a-SiO2–TiSi interface
functional: ML-DFT-r2SCAN
remark: a learned potential made the glass
unrelaxed work of separation: 1.20 J/m²

a-TiSrO3/GaN gate stack
functional: ML-r2SCAN with hybrid band edges
remark: a learned potential made the glass; this method failed a lab check
electron barrier: 1.68 eV

(100)-oriented MnCo surface (P4/mmm)
functional: ML-DFT-r2SCAN
work function: 3.98 eV

(N2H5)(N5) (P21/c)
functional: ML-DFT-r2SCAN
remark: without LO-TO splitting
top optical phonon: 3587 cm-1

Al2Ti3Zr2O13 (P312)
functional: ML-DFT-r2SCAN
energy of formation: -3.37 eV/atom

1L-PdS2/Y(10-10)
functional: ML-r2SCAN+rVV10
unrelaxed work of separation: 6.54 J/m²

Ti17V2O38 (Amm2)
functional: ML-DFT-HSE06
electronic permittivity: 5.44

SiTaYON glass (23.7 at.% Si, 9.2 at.% Ta, 2.5 at.% Y, 45.2 at.% O and 19.4 at.% N)
functional: ML-DFT-r2SCAN
remark: a learned potential made the glass
formation energy: -2.32 eV/atom

RuPt3 (Pmmn)
functional: ML-DFT-r2SCAN
energy of formation: 0.03 eV/atom

Mn3Fe6Ir3Ga4 (Cm)
functional: ML-DFT-r2SCAN
bulk modulus: 161 GPa

(10-10)-oriented MgTi3N2 surface (P63/mmc)
functional: ML-RPBE
adsorption energy of H by RPBE: -0.92 eV

FeCoSi2 (Cm), (010) surface
functional: ML-DFT-r2SCAN
work function: 4.83 eV

Mg2Ta2O7 (Fd-3m)
functional: ML-r2SCAN, quasi-harmonic to first order
mean linear thermal expansion at 300 K by r2SCAN: 10.3 10⁻⁶/K

HfIrSi (I41md)
functional: ML-DFT-r2SCAN
predicted band gap: 0.00 eV

Ce2BiPaO8 (Pmmm)
functional: ML-r2SCAN+U
mean electron mass: 13.8 m_e

LaMg5Ag4 (P4/mmm)
functional: ML-r2SCAN, from the Fermi surface
mean plasma frequency: 5.56 eV